About these data: all values are estimated by a machine-learned model of the named method and are neither calculated nor measured. Some random noise has been added.

We consider the Ag (111)-on-N-ended Ta$_{2}$N (11-21) interface carrying 8.8e14 H atoms per square centimetre (remark: this method has passed no lab check, and failed one on pairs that react), for which the ML-r2SCAN+rVV10 relaxed film-substrate work of separation is about 1.23 J/m^2.
Turning to Ba (110) in contact with TiN (110) across an interface containing C at 1.83 monolayer coverage (remark: not checked against measurements), the ML-r²SCAN relaxed film-substrate work of separation amounts to about 1.4 J/m^2.
We consider In (101) bonded to TiSi (210) with N at 6.9 atoms per nm² in between (remark: not checked against measurements), for which the ML-r²SCAN relaxed work of separation (cost per unit area of detaching the film, with the impurity on the more favourable face) is 0.8 J/m^2.
ML-r²SCAN relaxed separation work (lower of the values for leaving the impurity on the film or on the substrate) for Au (111) on NbSi$_{2}$ (11-21) with 0.69 ML of H where the two meet (remark: not checked against measurements): 1.18 J/m^2.
For the Pd (111)-on-IrO$_{2}$ (110) interface carrying 10.0 atoms/nm² of Cl (remark: not checked against measurements), the interfacial work of separation (both surfaces relaxed, impurity retained by the one that binds it more strongly) expected from ML-r²SCAN is about 1.04 J/m^2.
The table lists the ML-r2SCAN+rVV10 relaxed separation work (lower of the values for leaving the impurity on the film or on the substrate) for the Au (111)/SrMoO$_{4}$ (001) interface with 13.8 atoms/nm² of C (remark: this method failed a lab check: a work of adhesion's change between two substrates) as about 0.3 J/m^2.
For NiAl (110) on N-ended ε-TaN-type TaN (11-21) with Si at an areal density of 5.7 nm^-2 where the two meet (remark: not checked against measurements), we find the ML-r²SCAN relaxed work of separation (impurity left on the energetically preferred surface) to be about 1.8 J/m^2.
If ML-r2SCAN+rVV10 is used for Cu$_{3}$Au (111) on MgO (001) with C at an areal density of 10.6 nm^-2 between them (remark: this method failed a lab check: a work of adhesion's change between two substrates), the resulting relaxed separation work (lower of the values for leaving the impurity on the film or on the substrate) is 0.4 J/m^2.
The entry for an overlayer of Ru (0001) on Al$_{2}$SiO$_{5}$ (001) with B at a dose of 1.2e15 cm^-2 at the buried interface (remark: this method failed a lab check: a work of adhesion's change between two substrates) records the ML-r2SCAN+rVV10 relaxed interfacial work of separation as 1.55 J/m^2.
The ML-r²SCAN value of the relaxed work of separation for a film of Ag (111) on C49-type TiSi$_{2}$ (111) with 0.43 ML of H at the interface (remark: not checked against measurements) is 0.97 J/m^2.
Within the ML-r2SCAN+rVV10 approximation, the relaxed work of adhesion for a film of NiAl (110) on Ta-ended Ta$_{2}$B (001) with 1.0e15 F atoms per square centimetre at the interface (remark: this method has passed no lab check, and failed one on pairs that react) takes the value about 0.2 J/m^2.
